ML estimates for possibly hypothetical materials

ML-DFT (r2SCAN) gives Ba3Au(C2O4)2Cl2·4H2O (space group C2/m, #12) (remark: without LO-TO splitting) a highest-frequency Γ mode without LO–TO splitting of 3616 cm-1.
ML-DFT (r2SCAN) predicts that Be2BTaN4 (space group C2, #5) has a ΔHf of -1.09 eV per atom.
ML-r2SCAN with HSE06 band edges predicts that a ZrRuSi/Si(100) stack, with segregated Y (remark: this method failed a lab check) has an n-type Schottky barrier of 0.24 eV.
an ML model of a dielectric-dependent hybrid+SOC gives β-Al1.25In0.25Ga0.5O3/β-Al0.5In0.25Ga1.25O3, coherently strained to (001)-oriented β-AlIn0.25Ga0.75O3 (remark: this method failed a lab check) a VBO (β-Al1.25In0.25Ga0.5O3 − β-Al0.5In0.25Ga1.25O3) of -0.28 eV.
ML-DFT (r2SCAN) gives amorphous H51N23Si7C19 at 1.943 g/cm³ (remark: a learned potential made the glass) a static k value of 4.72.
ML-r2SCAN with hybrid band edges predicts that amorphous Ti0.9In0.1O1.95 on GaN (remark: a learned potential made the glass; this method failed a lab check) has a conduction-edge offset (barrier for electrons) of 0.54 eV.
ML-DFT (r2SCAN) gives NpRa3N4 (space group Pmn21, #31) a conduction-band effective mass of 1.89 m₀.
ML-r2SCAN+rVV10 predicts that a (102) slab of V2SrO6 (space group Pbam, #55) has an ionization energy of 7.11 eV.
ML-r2SCAN+rVV10 predicts that cubic ThP(100) on orthorhombic Ni2Si(001), fit 2 (remark: this method failed a lab check) has an ideal work of separation (W_sep) of 2.63 J m⁻².
ML-DFT (r2SCAN) gives SnTi4Si7 (space group Cm, #8) an ωp of 3.09 eV.
ML-DFT (r2SCAN) predicts that Nb12Cs2N15 (space group C2/m, #12) has a predicted VBM–CBM gap of 0.00 eV.
an ML model of a learned potential predicts that melt-quenched amorphous Ge0.13As0.26Se0.27S0.34 has a ρ_mass of 3.41 g/cm3.